Output of a DFT surrogate for real and hypothetical materials (not calculations).

* Y2Sc3Mn5Zn2Pd5Au3 [F-43m]: ML-r2SCAN absorption of a small sphere in water (700 to 1350 nm) 6.07 μm²/μm³